According to ML-r²SCAN, a crystalline WIrN2/ZrO2 stack (remark: a learned potential made the glass) has a unrelaxed work of separation of 2.07 J/m².
According to ML-r²SCAN, a CoTl/HfO2 stack (remark: a learned potential made the glass) has a unrelaxed work of separation of 0.30 J/m².
According to ML-r²SCAN, a RhW/ZrO2 stack (remark: a learned potential made the glass) has a unrelaxed work of separation of 2.54 J/m².
At the ML-r²SCAN level, a Mo/HfSiO4 stack, with 4.5 interfacial O atoms per nm² (remark: a learned potential made the glass) shows a unrelaxed work of separation of 1.52 J/m².